Estimated by a model fitted to DFT

monoclinic zirconia (space group P21/c), (Cu(Zr)–H(i)) defect complex by ML-predicted HSE => Eb (positive means attraction) for Fermi level at the host's own trapped hole's level 0.28 eV
hexagonal La2O3 (space group P-3m1), Zr on La's site next to interstitial Li by ML-estimated HSE => Eb (positive means attraction) for (Zr(La)-Li(i))²⁺ formed from Zr(La)⁺ + Li(i)⁺ 0.28 eV
beta-Ga2O3 (space group C2/m), Na on Ga's site next to interstitial Li by ML-HSE => Eb (positive means attraction) for neutral pair from neutral constituents 3.94 eV
zinc-blende gallium arsenide, (Nb(Ga)–Sn(Ga)) defect complex by surrogate HSE => Eb (positive means attraction) for (Nb(Ga)-Sn(Ga))²⁺ formed from Nb(Ga)⁺ + Sn(Ga)⁺ -0.22 eV